compound	space group	functional	result
Sr2Pt3Tl4Al	P-4m2, No. 115	ML-r²SCAN	ε2 at 3 eV excluding the intraband (Drude) term 9
LaCoNi	Imma, No. 74	ML-r²SCAN	degree of spin polarization of the current 8 %
LaPtCa	P-62m, No. 189	ML-r²SCAN	ρλ along the worst axis 26 ×10⁻¹⁶ Ω m²
CrHfS4	P2/c, No. 13	ML-r2SCAN+U	bandwidth of the spin-wave dispersion 58 meV
La2ScInGe2	P-1, No. 2	ML-r²SCAN	lowest bare plasma energy over all polarisations 1.6 eV
Bi8In3TiTa3WO28	P1, No. 1	ML-HSE06	predicted smallest direct gap 1.6 eV
CuCs5Te4S4	P-42m	ML-r2SCAN+rVV10	phonon band center 109 cm^-1
DySe2Mg2	P4/nmm, No. 129	ML-r²SCAN	absorption cross section per unit volume of a small sphere in water from 400 to 700 nm 22 μm²/μm³